Estimates for ideal, clean interfaces

When ErAs (100) on top of CaO (100) is calculated with estimated r²SCAN+rVV10 (remark: this method failed a lab check: work of separation), the work of separation is 0.59 J/m².
When Ca (111) bonded to LiTaO3 (10−10) is calculated with estimated r²SCAN+rVV10 (remark: this method failed a lab check: a work of adhesion's change between two substrates), the work of separation is 1.53 J/m².
We ran estimated r²SCAN+rVV10 on VRh3 (110) on top of Fe (110) and found that its work of separation is 4.76 J/m².
We ran estimated r²SCAN+rVV10 on Pd5B2 (100) on top of Nb (110) and found that its work of separation is 3.98 J/m².
When Nb3Pt (111) on top of Co2Al9 (101) is calculated with estimated r²SCAN+rVV10, the work of separation is 4.29 J/m².
We ran estimated r²SCAN+rVV10 on ScSi (001) on top of MgBr2 (0001) (remark: this method failed a lab check: work of separation) and found that its work of separation is 0.31 J/m².
We ran estimated r²SCAN+rVV10 on CdTe (100) on top of PbClF (001) and found that its work of separation is 0.2 J/m².
When Cu6Sn5 (001) on top of TlCl (110) is calculated with estimated r²SCAN+rVV10 (remark: this method failed a lab check: work of separation), the work of separation is 0.75 J/m².